Estimated by a model fitted to DFT

orthorhombic HfSi₂(021) on cubic Cu₃NbSe₄(110); ML-r²SCAN+rVV10 (remark: this method failed a lab check: work of separation); ideal work of separation 1.11 J m-2
rock-salt TbTe(100) on orthorhombic BaTiO₃(010); ML-r²SCAN+rVV10 (remark: this method failed a lab check: work of separation); ideal work of separation 0.95 J m-2
cubic BaNbO₃(110) on rhombohedral Ni₃S₂(21-31); ML-r²SCAN+rVV10; ideal work of separation 1.42 J m-2
hexagonal WN(10-12) on PbFCl-type CaHBr(001); ML-r²SCAN+rVV10 (remark: this method failed a lab check: work of separation); ideal work of separation 0.49 J m-2
YTaO₄(010) (M′-fergusonite structure)–Ce(111) interface; ML-r²SCAN+rVV10 (remark: this method failed a lab check: a work of adhesion's change between two substrates); ideal work of separation 1.33 J m-2
tetragonal Sn(100) on hexagonal Y₅Ge₃(0001); ML-r²SCAN+rVV10; ideal work of separation 1.93 J m-2
P-3m1 Ag2F(10-10) on P4/mmm MnPt(001); ML-r²SCAN+rVV10; ideal work of separation 2.69 J m-2
tetragonal Ti₄O₅(100) on rhombohedral RbHoS₂(11-20); ML-r²SCAN+rVV10 (remark: this method failed a lab check: work of separation); ideal work of separation 1.34 J m-2
Heusler Co₂FeSi(111) on bcc Li(100); ML-r²SCAN+rVV10; ideal work of separation 2.72 J m-2
bcc Nb(110) on orthorhombic Al₂TiO₅(010); ML-r²SCAN+rVV10 (remark: this method failed a lab check: work of separation); ideal work of separation 2 J m-2
cubic LaSn₃(110) on cubic SrTiO₃(110); ML-r²SCAN+rVV10 (remark: this method failed a lab check: work of separation); ideal work of separation 1.21 J m-2
rhombohedral Zr₃O(11-23) on tetragonal ZnF₂(100); ML-r²SCAN+rVV10 (remark: this method failed a lab check: work of separation); ideal work of separation 2.8 J m-2
P6/mmm ZrB2(10-11) on Pnnm InS(010); ML-r²SCAN+rVV10 (remark: this method failed a lab check: work of separation); ideal work of separation 2.25 J m-2
hexagonal Ta₃AlC₂(0001) on cubic ErSb(100); ML-r²SCAN+rVV10; ideal work of separation 2.61 J m-2
orthorhombic FeAl₃Si₂(001) on rhombohedral KLaS₂(10-14); ML-r²SCAN+rVV10 (remark: this method failed a lab check: work of separation); ideal work of separation 1.33 J m-2
tetragonal HfSiS(001) on cubic OsSi(100); ML-r²SCAN+rVV10 (remark: this method failed a lab check: work of separation); ideal work of separation 1.61 J m-2
cubic RhSi(100) on cubic ScS(100); ML-r²SCAN+rVV10; ideal work of separation 1.7 J m-2
orthorhombic Nb₂B₃(010) on AuCu3-type TmIn₃(100); ML-r²SCAN+rVV10; ideal work of separation 3.58 J m-2
orthorhombic Ru₂Si(001) on L12 NbRh₃(100); ML-r²SCAN+rVV10; ideal work of separation 4.63 J m-2
TiSi₂(010) (C49 structure)–Ir(111) interface; ML-r²SCAN+rVV10 (remark: this method has passed no lab check, and failed one on pairs that react); ideal work of separation 4.64 J m-2
hexagonal Zr(0001) on B2 ErMg(100); ML-r²SCAN+rVV10; ideal work of separation 2.59 J m-2
bcc W(110) on rhombohedral Y₂C(10-14); ML-r²SCAN+rVV10; ideal work of separation 2.93 J m-2
cubic PtSn₂(111) on cubic Ir(100); ML-r²SCAN+rVV10; ideal work of separation 3.05 J m-2
B2 VTc(110) on monoclinic As₂Se₃(010); ML-r²SCAN+rVV10 (remark: this method failed a lab check: work of separation); ideal work of separation 2.41 J m-2
Ruddlesden-Popper Ca₃Ti₂O₇(100) on monoclinic HfSe₃(101); ML-r²SCAN+rVV10; ideal work of separation 0.48 J m-2
tetragonal Hf₃Te₂(001) on orthorhombic PdSi(011); ML-r²SCAN+rVV10; ideal work of separation 0.63 J m-2
tetragonal ZnF₂(110) on cubic CdS(110); ML-r²SCAN+rVV10; ideal work of separation 0.41 J m-2
Cmcm NiB(110) on Pm-3m YPt3(100); ML-r²SCAN+rVV10; ideal work of separation 3.92 J m-2
cubic YMg(100) on hcp Lu(10-10); ML-r²SCAN+rVV10; ideal work of separation 2.05 J m-2
tetragonal Sn(100) on cubic SnTe(100); ML-r²SCAN+rVV10 (remark: this method failed a lab check: work of separation); ideal work of separation 0.64 J m-2
hexagonal Co(0001) on rhombohedral As(0001); ML-r²SCAN+rVV10; ideal work of separation 1.56 J m-2
cubic Xe(100) on cubic SrTiO₃(100); ML-r²SCAN+rVV10; ideal work of separation 0.26 J m-2